Surrogate-model predictions

formula	method	remark	work of interfacial separation [J/m^2]
Ga7Te10(01-12)/rhombohedral CuAlO2(11-20) interface	estimated r²SCAN+rVV10	-	0.64
Gd2BiO2(101)/tetragonal PbTiO3(100) interface	estimated r²SCAN+rVV10	this method failed a lab check: work of separation	2.07
TmTl(100)/CaHCl(001) interface	estimated r²SCAN+rVV10	this method failed a lab check: work of separation	0.75
Pnma Pt3Ge2(001) on Cmcm ZrSi(001)	estimated r²SCAN+rVV10	-	2.67